Estimates from a network trained on simulations for materials that may not exist

ML-r²SCAN+rVV10 run on Au5Ge2As3 [I4/mmm] finished: estimated Eg = 0.00 eV
ML-hybrid DFT (HSE06) run on Rb5GeO3N2H3 [P1] finished: estimated Eg = 3.14 eV
ML-r²SCAN+rVV10 run on tetragonal TaRu(101) on rhombohedral Ca2Pt3O8(0001) (remark: this method failed a lab check) finished: ideal work of separation (W_sep) = 4.73 J m⁻²
ML-DFT (r2SCAN) run on Ga2SiTiRh4 [Cm] finished: bulk modulus B = 201 GPa
ML-r²SCAN with HSE06 band edges run on Si(001) contacted by PdSb2, with interfacial Zn (remark: this method failed a lab check) finished: Schottky barrier Φn = 0.64 eV
ML-r²SCAN with HSE06 band edges run on Ta2RuPtSn2 [I-42d], Os on Sn's site (remark: further charges may be stable) finished: (0/1+) level relative to the valence band maximum = 0.63 eV
ML-DFT (r2SCAN) run on Sc2Pt3Pd8Al6 [R-3m] finished: bulk resistivity at room temperature = 19.7 μΩ·cm
ML-DFT (r2SCAN) run on largely disordered CaMo on amorphous ZrO2 (remark: a learned potential made the glass; this method failed a lab check) finished: effective workfunction Φ_eff = 3.53 eV